Learned estimates of DFT results for possibly hypothetical materials:

zirconium nitride (No. 225), (111)-oriented surface; ML-BEEF-vdW, on RPBE's structures; adsorption energy of H by BEEF-vdW: -1.07 eV
amorphous titanium tungsten niobium oxide (W/(Ti+W+Nb) = 0.15, Nb/(Ti+W+Nb) = 0.08); ML-r2SCAN (remark: a learned potential made the glass); static dielectric constant: 26.5
ZnFeS₂ (No. 26); ML-r2SCAN; energy of formation: -0.76 eV per atom
V₂Ni₈Ge (No. 12), interchange of one Ge atom and one V atom, charge: 0; ML-r2SCAN; energy to exchange two nearby atoms: 0.59 eV
Cu₃Au(111)/monolayer SnO; ML-r2SCAN+rVV10; unrelaxed work of separation: 1.19 J/m²
CoAl(110) on CaF2(110) (fluorite structure); ML-r2SCAN+rVV10 with HSE06 band edges; electron barrier: 3.82 eV
K₂ZrTi₃O₉ (No. 176), zirconium-on-titanium antisite (Zr_Ti), Δμ at the growth limit of lowest defect ΔHf; ML-r2SCAN with HSE06 band edges (remark: further charges may be stable); formation energy with Fermi level in mid gap: 0.45 eV
Sr2IrTaO6 (P21); ML-r2SCAN (remark: without LO-TO splitting); top optical phonon: 834 cm⁻¹
BaSrCa₄N₄ (No. 164); ML-r2SCAN; predicted band gap: 1.31 eV
NaSrGeSiO6 (F-43m); ML-HSE06; energy of formation: -2.12 eV per atom
Ruddlesden–Popper Ba₃Hf₂S₇ (No. 139); ML-r2SCAN, without spin-orbit coupling, over all directions; mean electron mass: 0.29 electron masses
LaRuBN (No. 129); ML-r2SCAN; predicted band gap: 0.00 eV
HgSe (F-43m), interstitial Se, in the growth that favours it most; ML-r2SCAN+rVV10 with HSE06 band edges (remark: further charges may be stable); formation energy with Fermi level in mid gap: 1.05 eV
Y₂Ti₄Al₃C₃ (No. 15); ML-r2SCAN; plasma frequency: 2.47 eV
PbSb₂O₆(101̄2) covered by KInTe₂(211); ML-r2SCAN+rVV10 with HSE06 band edges; valence offset (film less substrate): 1.75 eV
La₅Cu₃As₃O₅Br₂ (No. 129), (001)-oriented surface; ML-r2SCAN+rVV10; surface energy: 0.21 J/m²
ScV₂Ga₄ (No. 139); ML-r2SCAN; plasma frequency: 2.47 eV
Ba₃Ge₄Te (No. 140); ML-r2SCAN+rVV10; energy of formation: -0.97 eV per atom
amorphous B76Ni24 oxide; ML-r2SCAN (remark: a learned potential made the glass); static dielectric constant: 4.92
K₂BiTe₃ (No. 70); ML-HSE06; predicted band gap: 0.13 eV
ScAg/diamond(100) metal-semiconductor junction; ML-r2SCAN with HSE06 band edges (remark: this method failed a lab check); electron barrier: 4.19 eV
Nd₂BeO₄ (No. 14); ML-r2SCAN; electronic permittivity by r2SCAN: 4.17
amorphous SiMgGeOx (Si:Mg:Ge = 52:28:20); ML-r2SCAN+rVV10 (remark: a learned potential made the glass); formation energy: -2.69 eV/atom
B5H6BiCl4N (Cc); ML-r2SCAN+rVV10; hole mass: 4.3 m_e
BiAsO4 (I41/amd), Ge on As's site; an ML model of the study of a defect (r2SCAN, against HSE06's band edges, with one trapped carrier's self-interaction removed) (remark: further charges may be stable); defect's formation energy in mid-gap, under the growth that favours it: 0.11 eV
Sr₂Zr₃O₈ (No. 12), interstitial zirconium (Zrᵢ), Δμ at the growth limit of lowest defect ΔHf; ML-r2SCAN with HSE06 band edges (remark: further charges may be stable); formation energy with Fermi level in mid gap: -2.40 eV
interface of Al₀.₆₂₅Ga₀.₃₇₅As₀.₃₇₅P₀.₆₂₅ with AlGaAs (37.5% Al) on a (001) GaAs substrate; ML-HSE06+SOC (remark: this method failed a lab check); electron barrier from the first layer into the second: 0.31 eV
Zr₂CuN (No. 63); ML-r2SCAN; energy of formation: -1.08 eV per atom
RhSb on Ga2AsSb(001); ML-r2SCAN with HSE06 band edges (remark: this method failed a lab check); electron barrier: 0.22 eV
SrInGaO4 (Cmcm), Ga and Sr on each other's sites, charge: 0; ML-r2SCAN; energy to exchange two nearby atoms: 3.43 eV
amorphous Y81La14Ni5 oxynitride with 48% N; ML-r2SCAN+rVV10 (remark: a learned potential made the glass); Young's modulus: 95 GPa
Mn₂PtGa (No. 123), (103)-oriented surface; an ML model of the study of adsorption in HSE06+D4 (starting from r2SCAN's structures); adsorption energy of H by HSE06+D4: -0.57 eV